{"formula": "FePd", "sg": "I41/amd", "case": "(105) surface", "xc": "ML-r²SCAN", "electron work function [eV]": 4.5}
{"formula": "VTeS2", "sg": "P2/m", "case": "(001) surface", "xc": "ML-r2SCAN+rVV10", "electron work function [eV]": 5.1}
{"formula": "As1 Np1 Se1(001) surface", "sg": "No. 11", "xc": "ML-r²SCAN", "electron work function [eV]": 4.9}
{"formula": "C1 N4 Y5(01-12) surface", "sg": "No. 166", "xc": "ML-r²SCAN", "electron work function [eV]": 2.8}
{"formula": "TaGeSi", "sg": "P6122", "case": "(10-10) surface", "xc": "ML-r²SCAN", "electron work function [eV]": 4.1}
{"formula": "LaUAl2", "sg": "Cmcm", "case": "(131) surface", "xc": "ML-r²SCAN", "electron work function [eV]": 3.4}
{"formula": "Ga3 Ir4 Li1(116) surface", "sg": "No. 139", "xc": "ML-r²SCAN", "electron work function [eV]": 4.6}
{"formula": "As1 Ca2 Ir1(111) surface", "sg": "No. 38", "xc": "ML-r²SCAN", "electron work function [eV]": 3.3}